Predictions of a model fitted to DFT for known or invented materials (not calculations)

With ML-r2SCAN+rVV10 and r2SCAN, we obtain for Tl2CdSiTe4 in I-42m a position of the strongest infrared absorption band of 286 cm^-1.
Calculations on Ba$_{4}$PdPt in P2/m with ML-r2SCAN+rVV10 yield a Pugh ratio (K/G) of 2.29.